Estimates, from a fitted model

For each compound: ML-estimated Debye temperature [K]; ML-estimated volume per atom [Å³ per atom]; ML-estimated linear thermal expansion coefficient [10⁻⁶ K⁻¹]
B2BiNb5: 410, 15.41, 7.7
B12Ti: 1100, 7.54, 6.5
Ag2CdS4Sn: 200, 24.2, 4.8
SnP2: 310, 20.5, 12.4
Ce2.85La0.15Ni1.89Bi7: 170, 27.5, 15.2
As2Pt2TiZn: 250, 16.80, 10.0
F5Ge3: 220, 16.88, 27.2
CuGdGe3: 290, 18.50, 14.2
NNb3O6: 490, 12.63, 5.1
Al6CMo6: 420, 14.35, 8.7
Nd2Y: 180, 33.4, 12.5
cubic Pb0.2Sn0.95Se0.05Te0.8 (#225): 180, 31.4, 19.3
TbPdGe2: 290, 18.92, 13.2
C2FeNi: 560, 8.68, 10.1
Mn4Sb3: 240, 19.64, 22.3
Al2Cr3N (P4132): 500, 11.63, 12.1
Rb3AlTe3: 130, 41.7, 28.6
Mn3Se2Sn4: 230, 21.3, 19.0
Ta6Rh7Pd16: 330, 14.67, 9.5
Yb2Mg2Fe9Ni2Sn: 320, 14.82, 14.0
ZrFe2TaNbPd: 320, 15.63, 8.6
ScPd2Ni (Fm-3m): 330, 14.73, 13.5
Co1.46Ni1.46Ge1.02Te2: 230, 17.78, 13.7
BaIn2Te4: 150, 37.3, 16.2